neodymium pyrogermanate (#227); ML-r2SCAN meta-GGA; single-crystal elastic constant C12 145 GPa
lanthanum gold sulfide La3AuS6 (#2); ML-r2SCAN meta-GGA; single-crystal elastic constant C12 40 GPa
barium lanthanum indium selenide Ba2LaInSe5 (#36); ML-r2SCAN+rVV10; single-crystal elastic constant C12 25 GPa
YTiSi2O7 (C2); ML-r2SCAN+U; single-crystal elastic constant C12 103 GPa
RbGd4Nb2Zn2HO14 (#11); ML-r2SCAN meta-GGA; single-crystal elastic constant C12 65 GPa
Zn4W5 intermetallic (#87); ML-r2SCAN meta-GGA; single-crystal elastic constant C12 145 GPa
titanium phosphide Ti3P (#82); ML-r2SCAN meta-GGA; single-crystal elastic constant C12 105 GPa
BaMgAu2Zn2 intermetallic (#164); ML-r2SCAN meta-GGA; single-crystal elastic constant C12 61 GPa
TiTaCr4 intermetallic (#216); ML-r2SCAN meta-GGA; single-crystal elastic constant C12 186 GPa
SrSn2GeSe4 (#30); ML-r2SCAN+rVV10; single-crystal elastic constant C12 31 GPa
silver tetrafluoroaurate (#70); ML-r2SCAN meta-GGA; single-crystal elastic constant C12 33 GPa
barium zinc germanide Ba2Zn2Ge3 (#12); ML-r2SCAN meta-GGA; single-crystal elastic constant C12 27 GPa
lithium cadmium indium selenide LiCd2InSe4 (#121); ML-r2SCAN+rVV10; single-crystal elastic constant C12 39 GPa
La2InGa intermetallic (#123); ML-r2SCAN meta-GGA; single-crystal elastic constant C12 40 GPa
calcium iridium titanium germanide Ca2Ir4TiGe3 (#188); ML-r2SCAN meta-GGA; single-crystal elastic constant C12 120 GPa
LaAlAs (P42/mmc); ML-r2SCAN meta-GGA; single-crystal elastic constant C12 53 GPa
lanthanum borate (#167); ML-r2SCAN meta-GGA; single-crystal elastic constant C12 103 GPa
zirconium titanium oxide ZrTi2O5 (#8); ML-r2SCAN+U; single-crystal elastic constant C12 122 GPa
MgS2N2 (R-3m); ML-r2SCAN+rVV10; single-crystal elastic constant C12 41 GPa
Mn2AsSe (R3m); ML-r2SCAN meta-GGA; single-crystal elastic constant C12 40 GPa
Te3Nb5O15 (P4/mbm); ML-r2SCAN meta-GGA; single-crystal elastic constant C12 85 GPa
KNa7Ga7SbTe9O7 (#2); ML-r2SCAN meta-GGA; single-crystal elastic constant C12 21 GPa
Ca3ScRh4 intermetallic (#123); ML-r2SCAN meta-GGA; single-crystal elastic constant C12 59 GPa
Heusler ErPd2Sn; ML-r2SCAN meta-GGA; single-crystal elastic constant C12 110 GPa